Output of a DFT surrogate (not calculations).

Calculations on FrRbC2O4 (P2_1/c, no. 14) with ML-HSE yield a predicted bandgap of 5.3 eV. Calculations on GaMo4Se8 (F-43m, no. 216) with ML-GW (G0W0 from HSE06) yield a predicted bandgap of 0.9 eV.